# Properties predicted by machine learning for real and hypothetical materials (not first-principles results)

CdAg4B2Te4S2 (P2_1)
functional: ML-r²SCAN+rVV10
estimated energy band gap: 1.17 eV

Zr3Mn2CrAs3 (I4/mmm), (001) surface
functional: ML-PBEsol
surface energy σ: 1.60 J/m2

WRh3 on α-Ga2O3(0001)
functional: ML-r²SCAN with HSE06 band edges
remark: this method failed a lab check
Φ_Bn: 1.27 eV

hexagonal CdSe(10-10)/cubic ZnGa2O4(110) junction
functional: ML-r²SCAN+rVV10
remark: this method failed a lab check
work of separation: 0.86 J/m2

LaPd3 on Si(110), with segregated Mo
functional: ML-r²SCAN with HSE06 band edges
remark: this method failed a lab check
Φ_Bn: 0.57 eV

TiGe (P2_13), (110) facet
functional: ML-r2SCAN
surface energy σ: 1.16 J/m2

MgMoNi6 (P4/mmm)
functional: ML-r2SCAN
Drude plasma energy ħΩ_p: 2.08 eV

ScNiGa2 on AlGaSb2(001)
functional: ML-r2SCAN
energy per unit interface area: 0.67 J/m2

V2CoH6 (Cm)
functional: ML-r2SCAN
rigidity modulus: 66 GPa

Ti3VRu2 (P4/mmm)
functional: ML-r2SCAN
remark: without LO-TO splitting
highest Γ-point phonon frequency: 321 1/cm

MgRhSn2 (Pnma), (201) facet
functional: ML-r2SCAN
surface energy σ: 0.82 J/m2

Li3PS4 (I-42m)
functional: ML-HSE06
estimated energy band gap: 3.87 eV